V3Mn8Ga (space group P3m1) by ML-r²SCAN -> bulk modulus under hydrostatic loading 76 GPa
Li4Ca2Cu3SiGe (space group Cmmm) by ML-r²SCAN -> bulk modulus under hydrostatic loading 51 GPa
Sr3Au3Al2 (space group Cmcm) by ML-r²SCAN -> bulk modulus under hydrostatic loading 47 GPa
LaCrFe5Mo2Pt12 (space group Amm2) by ML-r²SCAN -> bulk modulus under hydrostatic loading 200 GPa
C22H27Cl2NCd (space group C2) by ML-r2SCAN+rVV10 -> bulk modulus under hydrostatic loading 11 GPa
Ca4MgSnGe2Te9 (space group P63/m) by ML-r²SCAN -> bulk modulus under hydrostatic loading 34 GPa
ordered CaTe0.75Se0.25 (space group P2/c) by ML-r2SCAN+rVV10 -> bulk modulus under hydrostatic loading 44 GPa
URhB4 (space group Pbam) by ML-r²SCAN -> bulk modulus under hydrostatic loading 226 GPa
WAu8 (space group I4/mmm) by ML-r²SCAN -> bulk modulus under hydrostatic loading 158 GPa
Y2MgRh4Si3 (space group P-4m2) by ML-r²SCAN -> bulk modulus under hydrostatic loading 150 GPa
K2ThSe3 (space group C2/m) by ML-r2SCAN+rVV10 -> bulk modulus under hydrostatic loading 32 GPa
La2Pt3Ge2 (space group C2/m) by ML-r²SCAN -> bulk modulus under hydrostatic loading 105 GPa
Ti6NiSi2 (space group P-62m) by ML-r²SCAN -> bulk modulus under hydrostatic loading 143 GPa
ScPd4Au (space group F-43m) by ML-r²SCAN -> bulk modulus under hydrostatic loading 162 GPa
BiInAl2S6 (space group C2/c) by ML-r²SCAN -> bulk modulus under hydrostatic loading 59 GPa
Sr2Ir2GaAl (space group Ibam) by ML-r²SCAN -> bulk modulus under hydrostatic loading 59 GPa
Ca10In3Sn (space group Cmmm) by ML-r²SCAN -> bulk modulus under hydrostatic loading 27 GPa
PbCo2(HAsO3)3 (space group Cm) by ML-r2SCAN+U -> bulk modulus under hydrostatic loading 57 GPa
Y4AsN3 (space group Cmmm) by ML-r²SCAN -> bulk modulus under hydrostatic loading 132 GPa
Co3NiSi4 (space group P-3m1) by ML-r²SCAN -> bulk modulus under hydrostatic loading 213 GPa
CaAgSi2 (space group Cmcm) by ML-r²SCAN -> bulk modulus under hydrostatic loading 75 GPa
SmAu2Ge2 (space group C2/c) by ML-r²SCAN -> bulk modulus under hydrostatic loading 100 GPa
K6Na3AlSb4 (space group P63/mmc) by ML-r2SCAN+rVV10 -> bulk modulus under hydrostatic loading 19 GPa
Ba2BiNbS6 (space group C2/m) by ML-r2SCAN+rVV10 -> bulk modulus under hydrostatic loading 63 GPa
BaYIn2Sn (space group I4mm) by ML-r²SCAN -> bulk modulus under hydrostatic loading 42 GPa
Nb6NiRu (space group Pm-3) by ML-r²SCAN -> bulk modulus under hydrostatic loading 205 GPa
Ra3W2O9 (space group R-3m) by ML-r²SCAN -> bulk modulus under hydrostatic loading 87 GPa
Sr2RhIrSn4 (space group Amm2) by ML-r²SCAN -> bulk modulus under hydrostatic loading 65 GPa
SrCa2GeS4 (space group Pm) by ML-r2SCAN+rVV10 -> bulk modulus under hydrostatic loading 52 GPa
CaZr2Zn3 (space group P4/mmm) by ML-r²SCAN -> bulk modulus under hydrostatic loading 76 GPa
Sc2MoN4 (space group P63/mmc) by ML-r²SCAN -> bulk modulus under hydrostatic loading 198 GPa
MnHf2Te4 (space group C2/m) by ML-r²SCAN -> bulk modulus under hydrostatic loading 52 GPa